{"formula": "NaBaNiO4", "sg": "Pnma", "case": "for T = 300 K", "xc": "ML-r2SCAN+U", "tunnelling percent of conductivity": 18.7}
{"formula": "Ba2Zr3O8", "sg": "R-3m", "xc": "ML-r2SCAN meta-GGA", "electron Frohlich coupling": 3.54}
{"formula": "Ag2ZnSiS4", "sg": "I-42m", "case": "at 300 K", "xc": "ML-r2SCAN meta-GGA", "frequency below which heat is carried (90%) [cm-1]": 158}
{"formula": "YCoGe2", "sg": "Cmcm", "xc": "ML-r2SCAN meta-GGA", "absorption of a small sphere in water (700 to 1350 nm) [μm²/μm³]": 8.33}